# Surrogate-model predictions for known or invented materials (not simulated directly)

[ML-r2SCAN and HSE06] EuHF (P4/nmm): static dielectric constant = 10
[ML-HSEsol] B₂S₃ (R3): static dielectric constant = 4.7
[ML-r2SCAN meta-GGA] ordered Sc₀.₂₅Al₀.₇₅N (Cm): static dielectric constant = 9
[ML-r2SCAN+U and HSE06] FeSb₂O₆ (P-31m): static dielectric constant = 11